Approximate values from a learned model for real and hypothetical materials

crystal, space group, theory, result
barium molybdate(VI), I4₁/a, ML-HSE, optical dielectric constant 3.26
Cr₂Mg₆O₂₉V₉Y, P1, ML-r2SCAN+U and HSE06, optical dielectric constant 4.40
GeLi₈O₆, P6₃cm, ML-r²SCAN, ion-clamped dielectric constant (r²SCAN) 2.73
As₃Ga₅Te₃, Cm, ML-r²SCAN, ion-clamped dielectric constant (r²SCAN) 11.2